Machine-learning estimates, not calculations

At the ML-estimated r²SCAN+rVV10 level, cubic HfN(100) on top of tetragonal SmSF(001) (remark: this method failed a lab check: work of separation) shows a work of separation of 1.8 J/m². At the ML-estimated r²SCAN+rVV10 level, Fm-3m ZrB12(110) on Pn-3m Cu2O(110) (remark: this method failed a lab check: work of separation) shows a work of separation of 2.6 J/m². At the ML-estimated r²SCAN+rVV10 level, cubic PrPt<sub>2</sub>(111) on top of cubic Ir(111) shows a work of separation of 4.2 J/m². At the ML-estimated r²SCAN+rVV10 level, tetragonal MoSi<sub>2</sub>(110) on top of cubic LaTe(100) shows a work of separation of 1.7 J/m². According to ML-estimated r²SCAN+rVV10, hexagonal Pd<sub>2</sub>Ge(11-21) on top of cubic NaI(110) (remark: this method failed a lab check: work of separation) has a work of separation of 0.6 J/m². At the ML-estimated r²SCAN+rVV10 level, tetragonal Zr<sub>2</sub>Si(101) on top of hexagonal YCu<sub>5</sub>(10-10) shows a work of separation of 3 J/m². According to ML-estimated r²SCAN+rVV10, monoclinic Ni<sub>3</sub>Sn<sub>4</sub>(001) on top of orthorhombic OsP<sub>2</sub>(101) (remark: this method failed a lab check: work of separation) has a work of separation of 2.3 J/m². At the ML-estimated r²SCAN+rVV10 level, tetragonal Mo<sub>5</sub>Si<sub>3</sub>(100) on top of cubic TbTe(100) shows a work of separation of 2.1 J/m². At the ML-estimated r²SCAN+rVV10 level, Im-3m V(110) on Pa-3 PtP2(110) (remark: this method failed a lab check: work of separation) shows a work of separation of 4.6 J/m². At the ML-estimated r²SCAN+rVV10 level, cubic Nb(110) on top of tetragonal Co<sub>2</sub>B(110) shows a work of separation of 5 J/m². At the ML-estimated r²SCAN+rVV10 level, rhombohedral Ni<sub>3</sub>Se<sub>2</sub>(10-11) on top of tetragonal MgF<sub>2</sub>(100) (remark: this method failed a lab check: work of separation) shows a work of separation of 0.3 J/m². According to ML-estimated r²SCAN+rVV10, orthorhombic VB(010) on top of cubic InTe(100) has a work of separation of 2.3 J/m². According to ML-estimated r²SCAN+rVV10, orthorhombic Cu<sub>2</sub>HgSiS<sub>4</sub>(010) on top of monoclinic LuNbO<sub>4</sub>(22-1) has a work of separation of 0.7 J/m². At the ML-estimated r²SCAN+rVV10 level, orthorhombic TaNi<sub>3</sub>(010) on top of hexagonal Ti(0001) shows a work of separation of 5.4 J/m². According to ML-estimated r²SCAN+rVV10, Cmce Ga(111) on Fm-3m TaC(100) has a work of separation of 1.5 J/m². At the ML-estimated r²SCAN+rVV10 level, cubic CuAu<sub>3</sub>(110) on top of hexagonal YGa<sub>2</sub>(10-11) shows a work of separation of 2.7 J/m². According to ML-estimated r²SCAN+rVV10, hexagonal Ti(10-10) on top of monoclinic NbTe<sub>2</sub>(10-1) has a work of separation of 2.2 J/m². According to ML-estimated r²SCAN+rVV10, Be(0001) on Ta-ended TaN(0001) (tungsten carbide structure) (remark: this method has passed no lab check, and failed one on pairs that react) has a work of separation of 5 J/m². According to ML-estimated r²SCAN+rVV10, cubic Ca(111) on top of hexagonal CuS(0001) has a work of separation of 4.5 J/m². At the ML-estimated r²SCAN+rVV10 level, cubic YbIn(100) on top of cubic Pt(111) shows a work of separation of 3.8 J/m². According to ML-estimated r²SCAN+rVV10, hexagonal BaAg<sub>5</sub>(10-10) on top of tetragonal Ca<sub>4</sub>P<sub>2</sub>O(001) (remark: this method failed a lab check: work of separation) has a work of separation of 1.1 J/m². According to ML-estimated r²SCAN+rVV10, Fm-3m LiBr(100) on Ibam Na3AgO2(001) has a work of separation of 0.4 J/m². According to ML-estimated r²SCAN+rVV10, orthorhombic Sr<sub>2</sub>Sn(100) on top of cubic AlP(110) has a work of separation of 0.8 J/m². At the ML-estimated r²SCAN+rVV10 level, cubic Ta(111) on top of trigonal La<sub>2</sub>O<sub>3</sub>(0001) (remark: this method failed a lab check: work of separation) shows a work of separation of 2.1 J/m². At the ML-estimated r²SCAN+rVV10 level, tetragonal HgCdTe<sub>2</sub>(112) [zincblende (110)] on top of cubic Cu<sub>3</sub>VS<sub>4</sub>(110) shows a work of separation of 0.6 J/m². At the ML-estimated r²SCAN+rVV10 level, Co(0001) on BaO-ended BaTiO3(001) (cubic perovskite structure) (remark: this method failed a lab check: a work of adhesion's change between two substrates) shows a work of separation of 0.8 J/m². At the ML-estimated r²SCAN+rVV10 level, cubic CdTe(110) on top of cubic ZnSe(110) shows a work of separation of 0.2 J/m². At the ML-estimated r²SCAN+rVV10 level, cubic CdTe(100) on top of orthorhombic AlO<sub>2</sub>H(100) shows a work of separation of 0.3 J/m². According to ML-estimated r²SCAN+rVV10, orthorhombic TiB(001) on top of cubic RbCaF<sub>3</sub>(110) (remark: this method failed a lab check: work of separation) has a work of separation of 1.4 J/m². According to ML-estimated r²SCAN+rVV10, orthorhombic BaMgF<sub>4</sub>(010) on top of orthorhombic CaB<sub>2</sub>O<sub>4</sub>(001) has a work of separation of 0.5 J/m². According to ML-estimated r²SCAN+rVV10, tetragonal W<sub>2</sub>B(001) on top of tetragonal CoPt(001) has a work of separation of 6.4 J/m². According to ML-estimated r²SCAN+rVV10, Fd-3m HfMo2(100) on P-3m1 SrMg2As2(0001) (remark: this method failed a lab check: work of separation) has a work of separation of 2.4 J/m².